Properties predicted by machine learning for known or invented materials (not calculations)

Calculations on CuPdSbSe3 (P212121) with ML-r²SCAN yield a vibrational free energy at 1000 K of -451 meV atom⁻¹.
With ML-r²SCAN, we obtain for monoclinic K3P6Sr (#14) an electron DOS mass mde of 2.41 mₑ.
Calculations on rhombohedral LiO6PuSr3 (#167) with ML-r²SCANh yield an energy change from FM to the most stable non-FM ordering of -1 meV per magnetic atom.
Calculations on orthorhombic Pd5Sr2Zn4 (#69) with ML-r²SCAN yield an imaginary part of the interband dielectric function at 0.5 eV of 62.